Rough figures, taken from calculations and perturbed at random

Calculations on a Li-for-Al substitution adjacent to a Mg-for-Al substitution in 2H-AlN with approximate HSE06 yield a (3-/2-) level relative to the valence band maximum of 3.06 eV. Calculations on C on O's site next to N on O's site in bixbyite In2O3 (Ia-3) with approximate HSE06 (remark: C_O–N_O(+5) may not be converged) yield a (3+/5+) level relative to the valence band maximum of 1 eV. With approximate HSE06, we obtain for a P-for-Si substitution adjacent to a missing Si atom in low quartz (SiO2) (remark: P_Si–v_Si(-1) has rearranged away from the named sites; the host may rearrange around P_Si–v_Si(-1); P_Si–v_Si(-3) may not be converged) a (3-/-) level relative to the valence band maximum of 5.15 eV. Calculations on an Y-for-Al substitution adjacent to an Y-for-Al substitution in sapphire (Al2O3) with approximate HSE06 yield a (+/2+) level relative to the valence band maximum of 0.35 eV. Calculations on Al on B's site next to Be on B's site in h-BN (P63/mmc) with approximate HSE06 yield a (-/0) level relative to the valence band maximum of 1.27 eV. Calculations on a Zr-for-La substitution adjacent to a missing La atom in A-type La2O3 with approximate HSE06 yield a (3-/2-) level relative to the valence band maximum of 4.8 eV. Calculations on a F-for-O substitution adjacent to an In-for-Hf substitution in monoclinic HfO2 (P21/c, monoclinic) with approximate HSE06 yield a (0/+) level relative to the valence band maximum of 0.21 eV. Calculations on an Y-for-Ca substitution adjacent to a missing Ca atom in fluorite CaF2 with approximate HSE06 (remark: the host may rearrange around Y_Ca–v_Ca(+1)) yield a (0/+) level relative to the valence band maximum of 0.85 eV.